C1 Hf2 Nb8 S3 (R-3m)
functional: ML-r2SCAN
intrinsic resistivity at 300 K: 74 μΩ cm